Machine-learning estimates for materials that may not exist.

We ran ML-r2SCAN on IrZn4C3 in P-3m1, no. 164 and found that its plasma frequency is 4.4 eV. We ran ML-r2SCAN on Sr2AuIn3 in Fmmm, no. 69 and found that its plasma frequency is 3.9 eV. We ran ML-r2SCAN on LiZn3 in Cmcm and found that its plasma frequency is 7.7 eV. When Sr2Au3In in Fmmm is calculated with ML-r2SCAN, the plasma frequency is 4.4 eV. When CaPt3Sb2 in C2/m is calculated with ML-r2SCAN, the plasma frequency is 3.1 eV. When Ru7Ir5 in Cmmm, no. 65 is calculated with ML-r2SCAN, the plasma frequency is 7.9 eV. When Mn3Al3FeSn in P63/mmc, no. 194 is calculated with ML-r2SCAN, the plasma frequency is 2.9 eV. We ran ML-r2SCAN on CaGaAgSn2 in I-4m2, no. 119 and found that its plasma frequency is 3.7 eV. We ran ML-r2SCAN on ZrRuB2 in Pnma, no. 62 and found that its plasma frequency is 2.2 eV. When Sr2PdAl in Pbcn, no. 60 is calculated with ML-r2SCAN+rVV10, the plasma frequency is 2.7 eV. When CsNa8I in R3m, no. 160 is calculated with ML-r2SCAN, the plasma energy ħω_p (r2SCAN) is 3.8 eV. When WC in P-6m2 is calculated with ML-r2SCAN, the plasma frequency is 3.2 eV. We ran ML-r2SCAN on Au3MgIn in Cmcm, no. 63 and found that its plasma frequency is 7.0 eV. We ran ML-r2SCAN+rVV10 on Ti2TaS6 in C2/m, no. 12 and found that its plasma frequency is 2.9 eV. When Mg2NbIr3 in Cmmm, no. 65 is calculated with ML-r2SCAN, the plasma frequency is 2.2 eV. We ran ML-r2SCAN+rVV10 on Ce3TiSb5 in P63/mcm and found that its plasma frequency is 2.6 eV. When La5RuGe2 in Pbam, no. 55 is calculated with ML-r2SCAN, the plasma frequency is 1.8 eV. When CrNi4Cu in P4/mmm is calculated with ML-r2SCAN, the plasma frequency is 4.0 eV. When Hf14In2CoPt35Rh7 in Cm, no. 8 is calculated with ML-r2SCAN, the plasma frequency is 2.4 eV. When InRePt4Au4 in P-3m1, no. 164 is calculated with ML-r2SCAN, the plasma frequency is 4.9 eV. We ran ML-r2SCAN on Ag3ZnO2 in P31m, no. 157 and found that its plasma frequency is 2.8 eV. We ran ML-r2SCAN on ScZrRuRh in Cm, no. 8 and found that its plasma frequency is 3.5 eV. When BaCa2Au in Cmcm is calculated with ML-r2SCAN, the plasma frequency is 2.5 eV. We ran ML-r2SCAN, from the Fermi surface on ZnCd2Sn9 in R3, no. 146 and found that its directionally averaged Drude plasma energy is 5.1 eV.